ML-r2SCAN meta-GGA predicts that Au2Ir2Mg3 (R-3m) has a modulus of elasticity in shear of 45.0 GPa.